Surrogate-model predictions

La_Zr–Zr_O in monoclinic ordered Hf0.5Zr0.5O2 (space group #7) (an ordered alloy) was studied in estimated DFT-HSE06 (remark: shallow levels aren't counted), where its trap level E_t − E_v (-1/-2) equals 4.87 eV.

Within ML-predicted DFT-HSE06, Se_O–Ta_Sn in rutile tin(IV) oxide is found to have a complex binding energy for Se_O (q = +4) + Ta_Sn (q = +1) → (Se_O–Ta_Sn) (q = +5) (energy released on pairing) of -0.88 eV.